Approximate values: calculated results with some random noise added.

Applied to Mg solute in W at 900 K, approximate r2SCAN gives the GB segregation free energy as -0.65 eV.
Going by approximate r2SCAN, the segregation energy from bulk AlAs for Ge_Al or Ge_Ga at the AlAs/GaAs(001) interface (1.56×10¹⁴ per cm²) should be about 0.04 eV.
When Ba2ZnAs2(010)/PbTe(110) is treated with approximate r2SCAN+rVV10 with HSE06 band edges, the CBM of the film relative to the substrate is about 0.71 eV.
When the Be-Se pair (Be_Ga–Se_As) in cubic GaAs is treated with approximate HSE06, the binding energy of the complex (energy cost of separating the pair) for Fermi energy at mid-gap is about 0.7 eV.
Applied to Fe migration by the vacancy mechanism in BN (F-43m, zinc-blende, on B's site, paired with a vacancy of B, charge -3, unpaired electrons: 1), approximate r2SCAN gives the three-dimensional migration energy as 4.3 eV.
The value we adopt for the approximate r2SCAN+rVV10 with HSE06 band edges VBM of the film relative to the substrate of Sr2Sn(001)/Ca3WO6(001) is about 4.60 eV.
Modelling substitutional Te on the P site at the In0.5Al0.5P/In0.5Ga0.5P(001) interface (0.78×10¹⁴ per cm²) with approximate r2SCAN, one finds that the segregation energy from bulk In0.5Ga0.5P is about 0.1 eV.
At the approximate r2SCAN level, the ΔE_seg (bulk Si → interface) for Ge on (001) Si with C substitution for either Ge or Si at the interface (0.84×10¹⁴ per cm²) is -0.06 eV.
Turning to the Be-Mg pair (Be_Ga–Mg_Ga) in beta-Ga2O3, the approximate r2SCAN binding energy of the complex (energy cost of separating the pair) for (Be_Ga-Mg_Ga)′ from Be_Ga^{×} + Mg_Ga′ amounts to -0.18 eV.
The approximate r2SCAN prediction for the partitioning energy (bulk In0.25Ga0.75As minus bulk GaAs) of Fe_Ga or Fe_In at the In0.25Ga0.75As/GaAs(001) interface (1.56×10¹⁴ per cm²) is -0.1 eV.
Our approximate r2SCAN estimate of the (0/2+) charge transition level above the VBM for the vacancy-H pair (V_As–H_i) in zinc blende AlAs (F-43m) is 0.72 eV.
Approximate r2SCAN (VASP, relaxed) puts the electron barrier height shift for wide sample 3 of the contact of amorphous Ti0.50Si0.50 on silicon with Si replaced by P at plane 5, site 3 (4 Si neighbours) at about -0.30 eV.
Within approximate r2SCAN (Ansatz, on a learned potential's structure, mesh ang: 32), the GB segregation energy E_seg per defect for a Σ9(221) grain boundary in Mo, second form, with its roomy atom taken out comes to -3.23 eV.
Turning to the interface of In0.25Ga0.75As on GaAs(001), the approximate HSE06 VBM of In0.25Ga0.75As relative to GaAs amounts to about -0.03 eV.
Method: approximate r2SCAN; property: diffusion activation energy; structure: migration of the Zn_Ag–V_Ag pair in Ag (Fm-3m, fcc); value: 1.93 eV.
At the approximate r2SCAN with HSE06 band edges level, the p-SBH for the HfRu–AlGaN2(0001) interface (remark: this method failed its lab check) is 2.4 eV.
As for a PbPd electrode on a-ZrO2 (remark: a learned potential made the glass; doubtful), the p-SBH with approximate r2SCAN with HSE06 band edges comes out at 3.6 eV.
